- ScAu on top of diamond(001): ML-r2SCAN with HSE06 band edges (remark: this method failed a lab check) Schottky barrier Φn 4.31 eV
- HfW2 on top of Si(001), with Y segregated at the interface: ML-r2SCAN with HSE06 band edges (remark: this method failed a lab check) Schottky barrier Φn 0.26 eV
- AuPb2 on top of CdS(000-1): ML-r2SCAN with HSE06 band edges (remark: this method failed a lab check) Schottky barrier Φn 0.48 eV
- ErSb on top of AlGaSb2(110): ML-r2SCAN with HSE06 band edges (remark: this method failed a lab check; 4f levels left out) Schottky barrier Φn 0.56 eV
- NbCo2 on top of GaN(0001): ML-r2SCAN with HSE06 band edges (remark: this method failed a lab check) Schottky barrier Φn 0.86 eV
- Zr3Cu4Si2 on top of SiGe(001): ML-r2SCAN with HSE06 band edges (remark: this method failed a lab check) Schottky barrier Φn 0.47 eV
- Pt5Ga3 on β-Ga2O3(100): ML-r2SCAN with HSE06 band edges (remark: this method failed a lab check) Schottky barrier Φn 0.61 eV
- NiP on top of diamond(111): ML-r2SCAN with HSE06 band edges (remark: this method failed a lab check) Schottky barrier Φn 4.34 eV